Machine-learning estimates, not calculations

At the surrogate r²SCAN+rVV10 level, hexagonal Os(0001) on a cubic C(111) substrate (remark: this method failed a lab check: work of separation) shows a separation work of 5.57 J/m².
At the surrogate r²SCAN+rVV10 level, orthorhombic Sb$_{2}$S$_{3}$(100) on a cubic PbTiO$_{3}$(110) substrate shows a separation work of 0.69 J/m².
According to surrogate r²SCAN+rVV10, hexagonal Ni$_{3}$N(10$\bar{1}$1) on a W(100) [Im$\bar{3}$m] substrate has a separation work of 5.88 J/m².
According to surrogate r²SCAN+rVV10, tetragonal CaMoO$_{4}$(101) on a tetragonal AgAlS$_{2}$(110) substrate has a separation work of 0.49 J/m².
At the surrogate r²SCAN+rVV10 level, cubic Ir(111) on a rhombohedral PtCoO$_{2}$(01$\bar{1}$2) substrate shows a separation work of 2.86 J/m².
At the surrogate r²SCAN+rVV10 level, cubic DyH$_{2}$(110) on a hexagonal Dy(0001) substrate shows a separation work of 1.65 J/m².
According to surrogate r²SCAN+rVV10, cubic Pd(110) on a trigonal Sc$_{2}$C(01$\bar{1}$1) substrate has a separation work of 3.72 J/m².
At the surrogate r²SCAN+rVV10 level, tetragonal MoB(001) on a cubic DyH$_{2}$(111) substrate shows a separation work of 2.65 J/m².
At the surrogate r²SCAN+rVV10 level, tetragonal FePd(101) on a cubic Co$_{2}$FeSi(110) substrate shows a separation work of 3.5 J/m².
At the surrogate r²SCAN+rVV10 level, cubic K(110) on a rhombohedral Y$_{2}$C(0001) substrate shows a separation work of 0.66 J/m².
At the surrogate r²SCAN+rVV10 level, P42/mnm CoF2(100) on Pnma LaFeO3(100) shows a separation work of 1.68 J/m².
At the surrogate r²SCAN+rVV10 level, I-4 Zr3Te(101) on P-6m2 WC(10-11) shows a separation work of 3.87 J/m².
According to surrogate r²SCAN+rVV10, cubic VTc(110) on an orthorhombic Cu$_{3}$Sn(001) substrate has a separation work of 3.25 J/m².
According to surrogate r²SCAN+rVV10, R-3m PtCoO2(0001) on P6/mmm LaZn5(0001) has a separation work of 5.01 J/m².
According to surrogate r²SCAN+rVV10, P4/mmm MnAl(001) on P21/c Co2Al9(001) has a separation work of 3.83 J/m².
At the surrogate r²SCAN+rVV10 level, trigonal CaSb$_{2}$O$_{6}$(10$\bar{1}$1) on a rhombohedral KErS$_{2}$(0001) substrate shows a separation work of 0.52 J/m².